At the ML-r²SCAN level, HfTi$_{5}$NbPdC$_{5}$ in #164 shows a sunlight absorbed by an opaque piece of 44.8 %.
According to ML-r²SCAN, Ca6AuZn in I4/mmm has a sunlight absorbed by an opaque piece of 27.2 %.
According to ML-r²SCAN, ZrVGe in #129 has a sunlight absorbed by an opaque piece of 44.8 %.
At the ML-r²SCAN level, TaAlSi3 in R3m shows a sunlight absorbed by an opaque piece of 46.9 %.
At the ML-r²SCAN level, Au4SiZn4 in I4/mmm shows a sunlight absorbed by an opaque piece of 22.3 %.
According to ML-r²SCAN, Ti$_{5}$Ru$_{4}$Ga in #123 has a sunlight absorbed by an opaque piece of 42.8 %.
According to ML-r²SCAN, V$_{2}$GeO in #141 has a sunlight absorbed by an opaque piece of 46.0 %.
According to ML-r²SCAN, WRe$_{3}$C$_{2}$ in #194 has a sunlight absorbed by an opaque piece of 48.0 %.
According to ML-r²SCAN, La6Ru2Au in C2/m has a sunlight absorbed by an opaque piece of 40.6 %.
At the ML-r²SCAN level, Ta$_{4}$PtZn$_{2}$ in #139 shows a sunlight absorbed by an opaque piece of 42.0 %.
At the ML-r²SCAN level, BaIrIn$_{4}$ in #63 shows a sunlight absorbed by an opaque piece of 34.5 %.
At the ML-r²SCAN level, Ca$_{7}$Pu$_{2}$Ga$_{29}$Pt$_{42}$ in #189 shows a sunlight absorbed by an opaque piece of 41.1 %.
According to ML-r²SCAN, SrNiRh$_{3}$ in #107 has a sunlight absorbed by an opaque piece of 32.1 %.
According to ML-r²SCAN, Zr$_{6}$Te in #71 has a sunlight absorbed by an opaque piece of 40.6 %.
According to ML-r²SCAN, LaVN$_{2}$ in #62 has a sunlight absorbed by an opaque piece of 56.3 %.
At the ML-r²SCAN level, ScSn$_{2}$Mg in #123 shows a sunlight absorbed by an opaque piece of 30.4 %.
According to ML-r²SCAN, Ni5P2 in C2/c has a sunlight absorbed by an opaque piece of 42.6 %.
According to ML-r²SCAN, Nb$_{5}$Cu$_{4}$ in #193 has a sunlight absorbed by an opaque piece of 34.6 %.
According to ML-r²SCAN, BaLaAu4In2 in R-3m has a sunlight absorbed by an opaque piece of 35.4 %.
According to ML-r²SCAN, TaMnIrZn in F-43m has a sunlight absorbed by an opaque piece of 47.4 %.
At the ML-r²SCAN level, Sc$_{4}$Pt$_{2}$Pb in #194 shows a sunlight absorbed by an opaque piece of 46.3 %.
According to ML-r²SCAN, TlFe$_{6}$O$_{8}$I in #225 has a sunlight absorbed by an opaque piece of 75.8 %.
At the ML-r²SCAN level, Ag$_{3}$Zn in #146 shows a sunlight absorbed by an opaque piece of 16.0 %.
According to ML-r²SCAN, Be2Ag5Sb6Au in R-3m has a sunlight absorbed by an opaque piece of 36.2 %.